Estimated by a model fitted to DFT

Formula; Theory; Remark; Work of separation [J/m2]
TaN(11-20) [P-62m] grown on CuAu(110); ML-predicted r²SCAN+rVV10; -; 1.62
Co2MnSi(111) grown on PdSe(100); ML-predicted r²SCAN+rVV10; this method failed a lab check: work of separation; 3.03
Co2Si(100) grown on Si2N2O(110); ML-predicted r²SCAN+rVV10; this method failed a lab check: work of separation; 2.66
Fm-3m LaSb(100) on P63/mmc Hf(10-10); ML-predicted r²SCAN+rVV10; -; 2.05